Properties predicted by machine learning (not first-principles results)

formula & space group & case & theory & ionization energy [eV] \\
\hline
Hg$_{2}$Zn$_{4}$BeMgS$_{8}$(100) surface & No. 14 & from the bulk band edges & ML-HSE06 hybrid DFT & 6.69 \\
Fe(NO3)3·5H2O & P-1 & (01-1) surface, from the bulk band edges & ML-r2SCAN meta-GGA & 7.33 \\
ZrFeF$_{7}$(11$\bar{1}$) surface & No. 12 & from the bulk band edges & ML-r2SCAN+U & 10.76 \\
V$_{4}$GeSe$_{4}$S$_{4}$(100) surface & No. 216 & from the bulk band edges & ML-r2SCAN meta-GGA & 5.33 \\